{"compound": "monolayer PtS2 on IrTe2", "method": "ML-r2SCAN+rVV10 with HSE06 band edges", "remark": "this method failed a lab check", "n-type Schottky barrier height [eV]": 0.86}
{"compound": "SmRh2Ge2", "space_group": "I4/mmm, tetragonal", "method": "ML-r2SCAN", "formation energy [eV/atom]": -0.98}
{"compound": "Sc6CrGe", "space_group": "P-4, tetragonal", "method": "ML-r2SCAN", "formation energy [eV/atom]": -0.19}
{"compound": "As26Sb15S59 glass (at.%)", "method": "an ML model of a learned potential", "mass density (ρ) [g/cm3]": 3.39}
{"compound": "Nb7Mo5", "space_group": "P4/mmm, tetragonal", "method": "ML-r2SCAN", "shear elastic modulus [GPa]": 58}
{"compound": "(Al2O3)0.754(SrO)0.246 glass", "method": "ML-r2SCAN+rVV10", "remark": "a learned potential made the glass", "Young's modulus E [GPa]": 124}
{"compound": "Ni4Sr", "space_group": "I4/m", "system": "(121) surface", "method": "ML-r2SCAN", "specific surface energy [J/m^2]": 1.13}
{"compound": "Sr3LaO4", "space_group": "Pmn21, orthorhombic", "method": "ML-HSE06", "estimated band gap E_g [eV]": 0.00}
{"compound": "NaCaAs", "space_group": "P63/mmc, hexagonal", "method": "ML-r2SCAN", "high-frequency relative permittivity": 7.60}
{"compound": "(In2O3)0.25(Al2O3)0.179(ZnO)0.314(SiO2)0.257 glass", "method": "ML-r2SCAN+rVV10", "remark": "a learned potential made the glass", "mass density (ρ) [g/cm3]": 4.85}
{"compound": "Sc2Zr2O5S2", "space_group": "I4/mmm, tetragonal", "method": "ML-r2SCAN", "hole effective mass [m₀]": 0.80}
{"compound": "Ni3Sn", "space_group": "Pm-3m, cubic", "system": "Ni_i migration, path: the easiest", "method": "ML-r2SCAN on a learned potential's paths", "migration energy barrier [eV]": 0.44}
{"compound": "ZnMg3", "space_group": "Pm-3m, cubic", "system": "(311) facet", "method": "ML-r2SCAN", "WF [eV]": 3.75}
{"compound": "Sr2Mn2TaN3", "space_group": "Cmcm, orthorhombic", "method": "ML-r2SCAN", "formation energy [eV/atom]": -0.89}
{"compound": "Mn3Ta on amorphous HfO2", "method": "ML-r2SCAN", "remark": "a learned potential made the glass; this method failed a lab check", "eWF [eV]": 3.89}
{"compound": "(ZrO2)0.791(TiO2)0.139(Nb2O5)0.07 glass", "method": "ML-r2SCAN+rVV10", "remark": "a learned potential made the glass", "mass density (ρ) [g/cm3]": 5.25}
{"compound": "ScAlO3 (001) [Pnma] covered by WB (001) [I41/amd]", "method": "ML-r2SCAN+rVV10", "remark": "this method failed a lab check", "interfacial work of separation [J/m^2]": 2.03}
{"compound": "Li2CaO2", "space_group": "P-3m1, trigonal", "system": "(10-10) facet, from the bulk band edges", "method": "ML-HSE06", "IP [eV]": 4.56}
{"compound": "SrVBi3Pb3O14", "space_group": "C2/m", "method": "ML-r2SCAN", "electronic part of the relative permittivity at the r²SCAN level": 5.89}
{"compound": "MgGeN2", "space_group": "I-42d, tetragonal", "system": "(321) facet", "method": "ML-r2SCAN+rVV10", "specific surface energy [J/m^2]": 2.55}
{"compound": "ScCu2Ge2MoN3", "space_group": "P63/mmc, hexagonal", "method": "ML-PBEsol", "shear elastic modulus [GPa]": 77}
{"compound": "Ca2La6Zn2In9Cu3", "space_group": "Cmmm, orthorhombic", "method": "ML-r2SCAN", "plasma energy [eV]": 2.48}
{"compound": "CsIn9P8Te2", "space_group": "I-4m2, tetragonal", "method": "ML-r2SCAN+rVV10", "formation energy [eV/atom]": -0.43}
{"compound": "Ta2CuSn", "space_group": "Pma2, orthorhombic", "method": "ML-r2SCAN+rVV10", "bulk modulus [GPa]": 180}